Estimated by a model fitted to DFT

4H-SiC, B_Si substitution paired with a Zn atom occupying a Si site / ML-HSE06 / binding energy (positive if they attract) (Fermi level at the conduction band's bottom): -0.86 eV
ferroelectric orthorhombic HfO2, interstitial Co next to interstitial F / ML-predicted HSE06 / complex binding energy for total charge +2: 0.88 eV
sapphire (Al2O3), Y in place of one Al atom paired with a Li_i interstitial / ML-estimated HSE06 / binding energy associated with Y_Al(0) + Li_i(+1) → Y_Al–Li_i(+1): 0.13 eV
sinoite (Si2N2O), Y atom occupying a Si site beside an O atom occupying a N site / ML-estimated HSE06 / binding energy (positive if they attract) (Fermi level at mid-gap): 2.2 eV